Machine-learning estimates, not calculations

| Crystal | Theory | Remark | Ideal work of separation [J m⁻²] |
|---|---|---|---|
| Pm-3m SrHg(100) on Fm-3m HfN(100) | surrogate r²SCAN+rVV10 | - | 1.45 |
| P4/mbm Mo3B2(100) on R-3m Y2C(0001) | surrogate r²SCAN+rVV10 | - | 3.27 |
| trigonal Ti6O(0001) grown on cubic ScPd3(111) | surrogate r²SCAN+rVV10 | - | 4.55 |
| δ-Ni2Si(001) grown on rhombohedral LiCoO2(0001) | surrogate r²SCAN+rVV10 | this method failed a lab check: work of separation | 1.53 |
| tetragonal SnO2(110) grown on orthorhombic PtO2(010) | surrogate r²SCAN+rVV10 | - | 1.98 |
| film of Ru(0001) on CaTiO3(001) (orthorhombic perovskite structure) | surrogate r²SCAN+rVV10 | this method failed a lab check: a work of adhesion's change between two substrates | 1.31 |
| Pm-3m TiRe(111) on I4/mmm Ba4Sb2O(001) | surrogate r²SCAN+rVV10 | this method failed a lab check: work of separation | 1.7 |
| orthorhombic PtSi(011) grown on fcc Rh(111) | surrogate r²SCAN+rVV10 | - | 3.72 |
| cubic V3Si(110) grown on cubic RbAu(110) | surrogate r²SCAN+rVV10 | this method failed a lab check: work of separation | 1.64 |
| cubic GeTe(111) grown on rhombohedral GeSb2Te4(0001) | surrogate r²SCAN+rVV10 | - | 0.49 |
| film of CuPd(110) on TaN(10−11) (ε-TaN structure) | surrogate r²SCAN+rVV10 | this method has passed no lab check, and failed one on pairs that react | 3.17 |
| rhombohedral KErTe2(10-14) grown on orthorhombic Si2N2O(010) | surrogate r²SCAN+rVV10 | - | 1.59 |
| tetragonal WSi2(001) grown on cubic NbO(100) | surrogate r²SCAN+rVV10 | - | 3.72 |
| Fm-3m Ac(100) on P-3m1 CaMg2As2(10-11) | surrogate r²SCAN+rVV10 | this method failed a lab check: work of separation | 1.07 |
| fcc Pt(111) grown on cubic PbSe(110) | surrogate r²SCAN+rVV10 | this method failed a lab check: work of separation | 1.64 |
| cubic LaPb3(111) grown on trigonal CaI2(0001) | surrogate r²SCAN+rVV10 | this method failed a lab check: work of separation | 0.2 |
| Be(0001) on WB(110) (α-MoB structure) | surrogate r²SCAN+rVV10 | this method has passed no lab check, and failed one on pairs that react | 3.22 |
| cubic ThN(100) grown on tetragonal Nb21S8(110) | surrogate r²SCAN+rVV10 | - | 2.53 |
| hexagonal Re(0001) grown on cubic Li2Te(111) | surrogate r²SCAN+rVV10 | this method failed a lab check: work of separation | 0.88 |
| cubic PbTe(110) grown on trigonal SnSe2(0001) | surrogate r²SCAN+rVV10 | - | 0.36 |
| monoclinic Pd7Se2(100) grown on orthorhombic NiSi(011) | surrogate r²SCAN+rVV10 | - | 3.45 |
| cubic HfC(100) grown on orthorhombic SrCaSn(100) | surrogate r²SCAN+rVV10 | this method failed a lab check: work of separation | 0.91 |
| tetragonal Ba2SnO4(001) grown on cubic BaO(100) | surrogate r²SCAN+rVV10 | - | 0.38 |
| CsCl-type HoHg(100) grown on cubic NbC(100) | surrogate r²SCAN+rVV10 | - | 2.8 |